| Crystal | Symmetry | Functional | Result |
|---|---|---|---|
| NaBe$_{4}$SbWO$_{10}$ | P6$_{3}$mc | ML-r2SCAN | hole effective mass 3.7 mₑ |
| ZnV$_{2}$O$_{6}$ (zinc metavanadate) | C2/c | ML-r²SCAN, without spin-orbit coupling, averaged at 300 K, over all directions | avg. m$_{h}$* 2.97 mₑ |
| KAgPuSe$_{3}$ | Cmcm | ML-r²SCAN+rVV10 | hole effective mass 1.59 mₑ |
| C24H20BNa | I-42m | ML-r²SCAN+rVV10 | hole effective mass 10.9 mₑ |
| ScLaSr3N4 | P21/c | ML-r²SCAN+rVV10 | hole effective mass 2.60 mₑ |
| H7C3Se3SNO3 | Pca21 | ML-r²SCAN+rVV10 | hole effective mass 2.35 mₑ |
| RbCrV(PO4)2F2 | P1 | ML-r²SCAN+U | hole effective mass 5.9 mₑ |
| CsSrH$_{3}$ | Pm$\bar{3}$m | ML-r2SCAN | hole effective mass 0.83 mₑ |
| YAsTe | Pnma | ML-r2SCAN | hole effective mass 0.38 mₑ |
| Mg$_{3}$WN$_{4}$ | C2/m | ML-r2SCAN | hole effective mass 1.19 mₑ |
| BaS$_{2}$O$_{6}$Cl$_{2}$ | P$\bar{3}$ | ML-r²SCAN+rVV10 | hole effective mass 5.2 mₑ |
| Li(H$_{2}$S)(SH) | C2/m | ML-r²SCAN+rVV10 | hole effective mass 2.12 mₑ |
| C$_{20}$H$_{13}$NO$_{2}$ | P2$_{1}$ | ML-r2SCAN | hole effective mass 8.6 mₑ |
| ISO$_{4}$·H$_{2}$O | C2/c | ML-r²SCAN+U | hole effective mass 3.4 mₑ |
| NaMgScF$_{6}$ | P$\bar{3}$1c | ML-r2SCAN | hole effective mass 19.6 mₑ |
| HfTi$_{2}$GeO$_{8}$ | C2/m | ML-r2SCAN | hole effective mass 1.81 mₑ |
| LaCdAsO | P4/nmm | ML-r2SCAN | hole effective mass 0.44 mₑ |
| KSbBrF$_{3}$ | P$\bar{1}$ | ML-r2SCAN | hole effective mass 4.5 mₑ |
| LaBiV$_{2}$O$_{8}$ | I$\bar{4}$ | ML-r2SCAN | hole effective mass 2.18 mₑ |
| CsK2NaGe2Si2 | Pnma | ML-r2SCAN | hole effective mass 1.77 mₑ |
| Sr$_{3}$MgTa$_{2}$O$_{9}$ (strontium magnesium tantalate) | P$\bar{3}$m1 | ML-r2SCAN | hole effective mass 1.93 mₑ |
| NaCaPS$_{4}$ | Cmcm | ML-r2SCAN | hole effective mass 1.24 mₑ |
| Mg$_{3}$Y$_{2}$Cu$_{2}$PtO$_{10}$ | P$\bar{1}$ | ML-r2SCAN | hole effective mass 5.7 mₑ |
| Co$_{2}$VO$_{5}$ | Cmcm | ML-r²SCAN+U | hole effective mass 3.6 mₑ |
| Ca$_{7}$ZrN$_{6}$ | Ibam | ML-r2SCAN | hole effective mass 2.39 mₑ |
| Li2PuSnCl8 | P-1 | ML-r²SCAN+rVV10 | hole effective mass 1.98 mₑ |
| CaZnOSe | Pna2$_{1}$ | ML-r2SCAN | hole effective mass 1.10 mₑ |
| CaAu2S4 | I41/a | ML-r2SCAN | hole effective mass 2.14 mₑ |
| In$_{11}$FeSb$_{2}$Mo$_{12}$O$_{51}$ | Pnma | ML-r²SCAN+U | hole effective mass 13.5 mₑ |
| LiUNbO$_{6}$ | P2$_{1}$/c | ML-r2SCAN | hole effective mass 4.4 mₑ |
| CaNi$_{8}$Co$_{3}$(PO$_{4}$)$_{8}$ | P1 | ML-r²SCAN+U | hole effective mass 18.0 mₑ |
| Cd$_{3}$PI$_{2}$Cl | Pm | ML-r²SCAN+rVV10 | hole effective mass 0.58 mₑ |